These calculated values have been blurred a little, so none is exact

{"compound": "Al2O3", "space_group": "R-3c", "system": "vacancy-mediated Sc diffusion, corundum, on Al's site, paired with a vacancy of Al, charge -3", "method": "approximate r2SCAN", "diffusion barrier (in all three dimensions) [eV]": 3.05}
{"compound": "zinc-blende CdTe", "system": "interstitial Mg carrying total charge +2", "method": "approximate r2SCAN", "hopping barrier for long-range diffusion (in all three dimensions) [eV]": 0.39}